Rough figures, taken from calculations and perturbed at random.

The approximate DFT (r2SCAN) number for the activation energy of the diffusion coefficient of Re migration by the vacancy mechanism in Ag (Fm-3m, fcc, on Ag's site, paired with a vacancy of Ag) (remark: The lowest form has the vacancy as far from the guest as the definition allows, so they may repel, and be kept together only by the definition) is 2.22 eV.
We report the approximate hybrid DFT (HSE06) metastable transition level ε(+3/+2) measured from the VBM for the Be_Ga–C_O complex in β-Ga2O3 (No. 12) as about 3.14 eV.
The approximate r²SCAN+rVV10 number for the work of separation per unit area of F-43m ZnS (110) on a F-43m InAs (110) substrate is about 0.01 J m-2.
For N in place of Ge at the interface of GaAs on Ge(110) (1.46×10¹⁴ per cm²), the relative energy E_rel on an interior Ge lattice site (main interface site taken as zero) expected from approximate hybrid DFT (HSE06) is 0.3 eV.
Method: approximate r²SCAN+rVV10 with HSE06 band edges; property: valence band step from ZrNI to BiBrTe; structure: ZrNI/BiBrTe bilayer (remark: this method failed a lab check: barrier for holes); value: about -0.72 eV.
System: Ta migration by the vacancy mechanism in Ag (Fm-3m, fcc, on Ag's site, paired with a vacancy of Ag) (remark: The lowest form has the vacancy as far from the guest as the definition allows, so they may repel, and be kept together only by the definition); functional: approximate DFT (r2SCAN); E_m (3D): about 1.4 eV.
With approximate DFT (r2SCAN), the E_m (3D) for vacancy-mediated Ti diffusion on the W sublattice in W (No. 229, bcc) is about 1.73 eV.
In approximate r²SCAN (Ansatz, on VASP's structure), the electron barrier height shift associated with substitutional As on Ge site 5 (5 Ti, 1 Ge and 1 Si neighbors) in the amorphous Ti0.33(Si,Ge)0.67 contact film on Si0.5Ge0.5 (sample 2) is about 0.05 eV.
